Approximate values from a learned model for possibly hypothetical materials (not simulated directly)

| crystal | space group | theory | refractive index |
|---|---|---|---|
| RuSTe | Pbca, orthorhombic | ML-r2SCAN | 4.13 |
| K8SrCa3Cd4Sb8 | Cmc21 | ML-r2SCAN and r2SCAN+rVV10 | 2.82 |
| I6K3MnNa | P2/c, monoclinic | ML-r2SCAN+U+rVV10 and HSE06 | 1.80 |
| AlFeO7Zn4 | P2/m, monoclinic | ML-HSE06 | 1.98 |
| AsO16P3Pa4 | P-3, trigonal | ML-r2SCAN | 2.16 |
| CrO11P4 | P-1, triclinic | ML-HSE06 | 1.557 |
| B6HoO18Ra6Sc | R-3, rhombohedral | ML-HSE06 | 1.78 |
| AsCuInSe | I212121, orthorhombic | ML-r2SCAN | 3.73 |
| Be2KO22S6Sc | Imm2, orthorhombic | ML-HSE06 | 1.524 |
| SrZnFe(LaO4)2(O2) | P-1 | ML-HSE06 | 2.09 |
| O4SrU | P21/c, monoclinic | ML-r2SCAN | 2.03 |
| Ag2P2RaSr | P-3m1, trigonal | ML-HSE06 | 3.16 |
| AgGaSTe | I212121, orthorhombic | ML-HSE06 | 2.69 |
| Al4N2S3 | Pnnm, orthorhombic | ML-r2SCAN | 2.09 |
| HfO4W | P2/c, monoclinic | ML-HSE06, on the structure from r2SCAN, of the electrons alone, at long wavelengths | 2.31 |
| CuPrSSrTe2 | Cmcm, orthorhombic | ML-HSE06 | 2.75 |
| BaGa16O24 | P-1, triclinic | ML-HSE06 | 1.91 |
| ErH3Se3 | P63/m, hexagonal | ML-HSE06 | 2.24 |
| Rb4UO5 | I4/m | ML-HSE06 | 1.74 |
| BaMn(SO3)F2 | P63/m | ML-r2SCAN+U and HSE06 | 1.636 |
| Ba2Nb2O7 | C2/m, monoclinic | ML-HSE06 | 1.73 |
| BaO4Y2 | Pnma, orthorhombic | ML-HSE06, on the structure from r2SCAN+U, of the electrons alone, at long wavelengths | 1.95 |
| Ba2FO4RbTi | I4/mcm, tetragonal | ML-r2SCAN, of the electrons alone, at long wavelengths | 1.82 |
| Mg15Nb7O41Te3 | Cm, monoclinic | ML-r2SCAN, of the electrons alone, at long wavelengths | 2.11 |
| Mg7Si2Sb2 | Cmm2 | ML-r2SCAN | 3.68 |
| CuF2Mg2O2 | I4/mmm, tetragonal | ML-PBEsol+U | 1.96 |
| EuF6LiNa2 | P21/c, monoclinic | ML-r2SCAN | 1.486 |
| AlS7Y3Zn | P63mc, hexagonal | ML-r2SCAN | 2.44 |
| O4SbY | C2/c, monoclinic | ML-r2SCAN | 2.01 |
| Gd8O13Pb | R-3m, rhombohedral | ML-HSE06, of the electrons alone, at long wavelengths | 2.04 |
| C8H7N5O2 | P-1, triclinic | ML-r2SCAN, of the electrons alone, at long wavelengths | 1.74 |
| Ca4Hf5Mg6O20 | P-3m1, trigonal | ML-HSE06 | 1.83 |